Estimated by a model fitted to DFT

NaRhO₂(0001) on a CrBr₃(0001) substrate / ML-predicted r2SCAN+rVV10 / work of separation (WoS) 0.56 J m-2
Sn(110) on a Fe₃O₄(100) substrate / ML-predicted r2SCAN+rVV10 / work of separation (WoS) 1.04 J m-2